Machine-learning estimates, not calculations

surrogate HSE06 run on wurtzite ZnO (space group P63mc), Ba on Zn's site next to Ge on Zn's site finished: binding energy of the complex (> 0 is attractive) for neutral pair from neutral constituents = 0.14 eV
ML-HSE06 run on beta-CSi, (Ga_Si + v_Si) complex finished: binding energy of the complex (> 0 is attractive) for Fermi level in the middle of the gap = -0.03 eV
ML-estimated HSE06 run on zircon (O₄SiZr), (Ga_Si + N_O) complex finished: binding energy of the complex (> 0 is attractive) for Ga_Si⁻¹ + N_O⁺⁴ -> (Ga_Si–N_O)⁺³ = 2.55 eV
surrogate HSE06 run on 2H-MoS₂ (space group P6₃/mmc), (Fe_Mo + Si_S) complex finished: binding energy of the complex (> 0 is attractive) for Fermi level in the middle of the gap = 0.28 eV
ML-estimated HSE06 run on m-O₂Zr, (N_O + Nᵢ) complex finished: binding energy of the complex (> 0 is attractive) for N_O⁺⁴ + Nᵢ⁺³ -> (N_O–Nᵢ)⁺⁷ = -0.7 eV
ML-predicted HSE06 run on rutile O₂Ti (space group P4₂/mnm), (Lu_Ti + Si_Ti) complex finished: binding energy of the complex (> 0 is attractive) for Lu_Ti⁰ + Si_Ti⁺¹ -> (Lu_Ti–Si_Ti)⁺¹ = 0.41 eV
ML-estimated HSE06 run on rhombohedral perovskite AlLaO₃, (F_O + P_Al) complex finished: binding energy of the complex (> 0 is attractive) for F_O⁺¹ + P_Al⁻¹ -> (F_O–P_Al)⁰ = 0.51 eV
estimated HSE06 run on alpha-Al2O3 (space group R-3c), Be on Al's site next to Ca on Al's site finished: binding energy of the complex (> 0 is attractive) for Be_Al⁺¹ + Ca_Al⁺¹ -> (Be_Al–Ca_Al)⁺² = 0.88 eV
estimated HSE06 run on alpha-Ge, (F_Ge + Feᵢ) complex finished: binding energy of the complex (> 0 is attractive) for Fermi level at the valence band maximum = 0.51 eV
ML-predicted HSE06 run on hexagonal La₂O₃, (In_La + S_O) complex finished: binding energy of the complex (> 0 is attractive) for In_La⁰ + S_O⁺⁸ -> (In_La–S_O)⁺⁸ = 1.11 eV
ML-HSE06 run on monoclinic HfO₂, (Ag_Hf + W_Hf) complex finished: binding energy of the complex (> 0 is attractive) for neutral pair from neutral constituents = 4.88 eV
ML-estimated HSE06 run on wurtzite GaN, (Mg_Ga + Si_N) complex finished: binding energy of the complex (> 0 is attractive) for Fermi level in the middle of the gap = -0.06 eV
ML-predicted HSE06 run on wurtzite AlN, (Mg_Al + Sc_Al) complex finished: binding energy of the complex (> 0 is attractive) for neutral pair from neutral constituents = 0.04 eV
ML-predicted HSE06 run on zinc-blende GaAs (space group F-43m), F on As's site next to O on As's site finished: binding energy of the complex (> 0 is attractive) for F_As⁺² + O_As⁺¹ -> (F_As–O_As)⁺³ = 0.12 eV
ML-HSE06 run on cubic diamond (C), (Ge_C + Nᵢ) complex finished: binding energy of the complex (> 0 is attractive) for Ge_C⁰ + Nᵢ⁰ -> (Ge_C–Nᵢ)⁰ = 0.1 eV
ML-HSE06 run on sphalerite (SZn), (La_Zn + Sc_Zn) complex finished: binding energy of the complex (> 0 is attractive) for La_Zn⁺¹ + Sc_Zn⁰ -> (La_Zn–Sc_Zn)⁺¹ = 0.19 eV